Predictions of a model fitted to DFT for known or invented materials (not calculations).

Mg3B2N4 (I-4), interstitial N by ML-hybrid DFT (HSE06) (remark: further charges may be stable) → transition level above valence band (0/-1) 2.01 eV
AlAs (F-43m), sulfur-for-arsenic substitution (S_As) by ML-r2SCAN with HSE06 band edges (remark: further charges may be stable) → transition level above valence band (+1/0) 2.02 eV
Zr₂InN(0001)/Cu₂ZnGeSe₄(101) by ML-r2SCAN+rVV10 (remark: this method failed a lab check) → work of separation 3.25 J/m²
amorphous germanium-arsenic-tellurium (42 at.% Ge, 19 at.% As and 39 at.% Te) by ML-r2SCAN+rVV10 (remark: a learned potential made the glass) → density 5.35 g/cm³
LiF(100)/Sr₂In₂O₅(100) heterojunction by ML-r2SCAN+rVV10 with HSE06 band edges → valence offset (film less substrate) -4.72 eV
LaNbO₄ (C2/c), (110) slab by ML-DFT (r2SCAN) → surface energy 1.01 J/m²
Ge3SiO8 (P21/c), (100) surface by ML-DFT (r2SCAN) → surface energy 1.20 J/m²
K₂OsO₂(OH)₄ (I4/mmm), carbon-for-oxygen substitution (C_O) by ML-DD-RSH-CAM (remark: further charges may be stable) → transition level above valence band (+1/0) 2.24 eV
TaB contact on β-Ga₂O₃(001) by ML-r2SCAN with HSE06 band edges (remark: this method failed a lab check) → electron barrier 0.18 eV
CuPd₂O₆ (P2₁/c) by ML-r2SCAN, quasi-harmonic to first order → mean linear thermal expansion at 300 K by r2SCAN 7.5 10⁻⁶/K
Ni3Sn4 on 6H-SiC(000-1) by ML-r2SCAN with HSE06 band edges (remark: this method failed a lab check) → electron barrier 1.40 eV
MgZr(AsO₄)₂ (I-4m2), (100) slab by ML-DFT (r2SCAN) → ionization energy 8.07 eV
Ti(0001) on top of ZnGa₂O₄(001) by ML-r2SCAN+rVV10 with HSE06 band edges → electron barrier 0.25 eV
SmWO₄Cl (C2/m), neutral tungsten vacancy (V_W), W-rich regime by ML-DFT (r2SCAN) → formation energy 12.61 eV
ZnGa₂O₄ (Fd-3m) by ML-DFT (r2SCAN) → mean linear thermal expansion at 300 K 6.6 ppm/K
ZrAu3Zn2 (P-3m1) by ML-DFT (r2SCAN) → formation energy -0.37 eV per atom
Ti₂Si₇Sb₈S₄₂ (Pnma) by ML-DFT (r2SCAN) → bulk modulus 16.1 GPa
HfMn(CO3)2 (R-3) by ML-DFT (r2SCAN) → electronic permittivity by r2SCAN 3.44
Mn₃GeRh (R3), (01-15) slab by ML-RPBE → surface energy 1.21 J/m²
Pb(111) on top of YAlO₃(100) by ML-r2SCAN+rVV10 with HSE06 band edges → electron barrier 3.14 eV
Ca solute in Al at 400 K by ML-DFT (r2SCAN) → free energy of segregation to grain boundaries -1.14 eV
amorphous gallium-yttrium-antimony-sulfur (7 at.% Ga, 2 at.% Y, 2 at.% Sb and 89 at.% S) by ML-r2SCAN+D3 (remark: a learned potential made the glass) → formation energy -0.09 eV/atom
CaCr2Cd3Fe2O10 (P-1) by ML-r2SCAN+U → electron effective mass 4.5 electron masses
Ru(11-20) contact to single-layer α-In₂Se₃ (octahedral In down) by ML-r2SCAN+rVV10 with HSE06 band edges (remark: this method failed a lab check) → electron barrier -0.05 eV
Zr₃TiC₂Sb₂ (P3m1) by ML-DFT (r2SCAN) → mean linear thermal expansion at 300 K 8.6 ppm/K
Cr₂RhSe₄ (Fdd2) by ML-DFT (r2SCAN) → plasma frequency 1.27 eV
RaScF₅ (Immm) by ML-DFT (r2SCAN) → hole mass 6.1 m_e
Ag₀.₅K₀.₅SbO₃/AgTaO₃ heterojunction on NaTaO₃(001) by an ML model of a dielectric-dependent hybrid+SOC (remark: this method failed a lab check) → hole barrier from the first layer into the second -0.19 eV
HgZnTe2 (Pna21), (100) surface, from the bulk band edges by ML-hybrid DFT (HSE06) → ionization energy 5.38 eV
LiBa₂PdGa₂Te₂O₁₂ (P-1) by ML-r2SCAN+U → formation energy -1.91 eV per atom
Rb₃U₃Cr₂TeSI₂₀ (P3) by ML-r2SCAN+rVV10 → shear modulus 5.6 GPa
Al(100) on top of CaMoO₄(001) by ML-r2SCAN+rVV10 with HSE06 band edges (remark: this method failed a lab check) → electron barrier 0.33 eV